Rough figures, taken from calculations and perturbed at random

{"formula": "monoclinic HfO2", "case": "extra N atom between lattice sites next to an extra N atom between lattice sites", "xc": "approximate HSE06", "remark": "N_i can rearrange into a lower defect", "binding energy (positive if they attract) (N_i(+1) + N_i(+1) → N_i–N_i(+2)) [eV]": 1.89}